# Machine-learning estimates for materials that may not exist (not simulated directly)

ML-r²SCAN predicts that monoclinic PtPr2BaO5 (P21/c) (at 300 K) has a heat capacity weighted anharmonic linewidth percent of frequency of 3.26.